# Machine-learning estimates for real and hypothetical materials (not simulated directly)

ML-r2SCAN meta-GGA run on tetragonal AgAlGeSe4 (I-4), temperature: 300 finished: r2SCAN-BTE orientationally averaged lattice thermal conductivity at room temperature in the isotopically pure limit = 2.1 W/(m K)
ML-r2SCAN+rVV10 run on trigonal Dy3Br4Cl2 (P3121) finished: ΔEf = -2.1 eV per atom